## cubic TlBr(110) grown on spinel ZnCr2O4(111)
ML-r2SCAN+rVV10 with HSE06 band edges results
valence band offset of the film with respect to the substrate: 0.26 eV

## non-crystalline La0.53Si0.26Al0.21O1.63
an ML model of a learned potential results
mass density (ρ): 4.81 g cm⁻³

## OsK2O2Cl4 (space group R-3m)
ML-HSE06 results
estimated band gap: 2.93 eV

## LiCrO2 (space group P-3m1), (0001) surface
ML-r2SCAN results
IP: 2.08 eV

## amorphous Ag26Sb12Si10S52
ML-r2SCAN with HSE06's shift results
remark: a learned potential made the glass; this method failed a lab check
estimated Tauc band gap: 1.72 eV

## (100) SnAcKO4 surface (space group Cmm2)
ML-r2SCAN+U results
surface formation energy: 0.58 J/m^2

## VNi2/AlN(0001) metal-semiconductor junction
ML-r2SCAN results
interfacial energy per unit area (γ_int): 2.64 J/m^2

## Au4Ir3Ga18Zn2Sc9 (space group C2)
ML-r2SCAN results
shear modulus G: 53 GPa

## Fm-3m Cu(111) on I4/mmm Ca4Sb2O(001)
ML-r2SCAN+rVV10 results
remark: this method failed a lab check
ideal work of separation: 1.28 J/m^2

## (001) Al7V5 surface (space group C2/m)
an ML model of the study of adsorption in HSE06 (starting from r2SCAN's structures) results
DFT-HSE06 adsorption energy of atomic hydrogen: -0.38 eV

## silver gallium germanium sulfide (space group I-4), Sb_Ge center
ML-r2SCAN with HSE06 band edges results
remark: further charges may be stable
trap level Et − Ev (0/+): 1.56 eV

## amorphous SiO2/HfO2 with an oxide layer of 50% Ca and 50% Ti, at 3.6×10¹⁴ cations/cm²
ML-r2SCAN results
remark: a learned potential made the glass; this method failed a lab check; the HfO2 is largely crystalline
Vth change: -0.442 V